Please note that all values here are machine-learned estimates of the indicated method's results, not actual calculations or measurements. Some random noise has been added.

Note on the Li(110)/Nb-terminated aluminium diboride-structured NbB2(0001) stack with Cl at 0.50 monolayer coverage between the layers (remark: this method has passed no lab check, and failed one on pairs that react): relaxed separation work (lower of the values for leaving the impurity on the film or on the substrate) with ML-r²SCAN+rVV10 is 1.0 J m⁻².
With exchange and correlation described by ML-DFT-r2SCAN, the relaxed work of separation for Cr(110) in contact with rock salt-structured NbN(001) across an interface containing Mn impurities at 1.7e14 cm⁻² (remark: not checked against measurements) is 2.73 J m⁻².
With the ML-r²SCAN+rVV10 functional, the interfacial work of separation (both surfaces relaxed, impurity retained by the one that binds it more strongly) for the NiAl(110)/bixbyite-structured Sc2O3(110) interface with H at a coverage of 0.75 ML (remark: this method failed a lab check: a work of adhesion's change between two substrates) works out to 0.9 J m⁻².
At the ML-DFT-r2SCAN level, the film-substrate work of separation (including relaxation, with the impurity remaining on the surface where it is more stable) for a film of Ga(010) on TiO2(110) (rutile type) with C impurities at 3.5e14 cm⁻² at the interface (remark: not checked against measurements) is 0.8 J m⁻².
Going by ML-r²SCAN+rVV10, the relaxed work of separation for an overlayer of Cd(0001) on rock salt-structured HfC(001) with Al at an areal density of 12.1 nm^-2 at the buried interface (remark: this method has passed no lab check, and failed one on pairs that react) should be 1.3 J m⁻².
ML-r²SCAN+rVV10 predicts the relaxed separation work for the interface between Cr(110) and rock salt-structured VN(110) containing 1.3e15 atoms/cm² of H (remark: this method has passed no lab check, and failed one on pairs that react) to be 2.3 J m⁻².
In the ML-r²SCAN+rVV10 description of the Re(0001)/tugarinovite-structured MoO2(010) junction incorporating 9.9 P atoms per square nanometre (remark: this method has passed no lab check, and failed one on pairs that react), the work of adhesion (energy per area to part the interface into relaxed surfaces, leaving the impurity where the energy is lower) is 0.58 J m⁻².
Q: What is the ML-r²SCAN+rVV10 work of separation for Cu(001) on Fe2P-structured Pd2Si(11-21) with 8.5 atoms/nm² of F where the two meet (remark: this method has passed no lab check, and failed one on pairs that react)? A: 1.2 J m⁻².
Q: What is the ML-DFT-r2SCAN film-substrate work of separation (including relaxation, with the impurity remaining on the surface where it is more stable) for a film of Nb(110) on β-YF3-structured YF3(010) with an amount of S equivalent to 1/4 ML at the interface (remark: not checked against measurements)? A: 0.43 J m⁻².
